Estimated by a model fitted to DFT

Compound  Functional  Remark  Work of separation W$_{sep}$ [J/m^2]
Y$_4$C$_5$ (110)/lead telluride (110)  ML-r2SCAN+rVV10  this method failed a lab check: work of separation  1
Sr$_2$Ru$_3$O$_{10}$ (10$\bar{1}$)/zirconium disilicide (010)  ML-r2SCAN+rVV10  -  4.9
tungsten diphosphide (010)/neodymium (0001)  ML-r2SCAN+rVV10  -  2.9
P42/mnm SnO2(110) on I4/mmm Ba2ZnN2(001)  ML-r2SCAN+rVV10  -  1.4
zirconium digermanide (010)/zirconium (10$\bar{1}$1)  ML-r2SCAN+rVV10  -  3.9
iron(II,III) oxide (100)/lithium orthotantalate (001)  ML-r2SCAN+rVV10  this method failed a lab check: work of separation  2
Im-3m W(110) on Fm-3m Na2O(110)  ML-r2SCAN+rVV10  this method failed a lab check: work of separation  1.6
Al$_2$Ge$_2$O$_7$ (100)/lanthanum borate (101)  ML-r2SCAN+rVV10  -  0.8
aluminum (100)/polonium (100)  ML-r2SCAN+rVV10  -  0.8
VTc (110)/hexagonal cobalt (10$\bar{1}$0)  ML-r2SCAN+rVV10  -  5.1
Nb$_5$Se$_4$ (110)/diplatinum silicide (101)  ML-r2SCAN+rVV10  -  1.5
zinc gallate (100)/osmium diphosphide (101)  ML-r2SCAN+rVV10  -  2.3
sodium (110)/Pt$_2$B (10$\bar{1}$0)  ML-r2SCAN+rVV10  -  2
barium iodide (100)/Ge$_2$ON$_2$ (110)  ML-r2SCAN+rVV10  -  0.7
yttrium tantalate (001)/copper niobium selenide (110)  ML-r2SCAN+rVV10  -  0.8
dicobalt boride (211)/ditantalum nitride (10$\bar{1}$0)  ML-r2SCAN+rVV10  -  4.2
barium stannate (110)/thallium iodide (111)  ML-r2SCAN+rVV10  -  0.6
Pm-3m ScAl3(111) on I41md NbP(101)  ML-r2SCAN+rVV10  -  2.7
Pnma ZrGe(010) on Fm-3m BaO(100)  ML-r2SCAN+rVV10  this method failed a lab check: work of separation  1
niobium diarsenide (20$\bar{1}$)/magnesium silicon arsenide (110)  ML-r2SCAN+rVV10  this method failed a lab check: work of separation  1.3
P4/nmm SrHCl(001) on P21 Te2O5(001)  ML-r2SCAN+rVV10  -  0.4
PtCoO$_2$ (0001)/calcium bromide (110)  ML-r2SCAN+rVV10  this method failed a lab check: work of separation  1.3
Co(0001) on KBr(110) (rock salt structure)  ML-r2SCAN+rVV10  this method failed a lab check: a work of adhesion's change between two substrates  0.5
Nb$_3$Pt (100)/copper (111)  ML-r2SCAN+rVV10  -  3.8
thulium (0001)/tantalum phosphide (101)  ML-r2SCAN+rVV10  -  4.1
titanium nickel tin (110)/Si$_2$CN$_4$ (100)  ML-r2SCAN+rVV10  -  1.7
Bi$_3$Se$_4$ (0001)/InGaO$_3$ (0001)  ML-r2SCAN+rVV10  this method failed a lab check: work of separation  0.3
niobium (110)/lithium orthoniobate (100)  ML-r2SCAN+rVV10  this method failed a lab check: work of separation  1.3
P6/mmm ScB2(10-11) on I41/amd Sn(100)  ML-r2SCAN+rVV10  -  1.8
Pnnm CrB4(101) on Pnma CaZrO3(010)  ML-r2SCAN+rVV10  this method failed a lab check: work of separation  1.7
nickel arsenide (10$\bar{1}$0)/indium (110)  ML-r2SCAN+rVV10  -  1.4
cadmium fluoride (110)/c-BN (110)  ML-r2SCAN+rVV10  -  1